Estimates from a network trained on simulations for known or invented materials.

Ag2CCaNb2 (P-3m1) by ML-r2SCAN -> bulk modulus B 106 GPa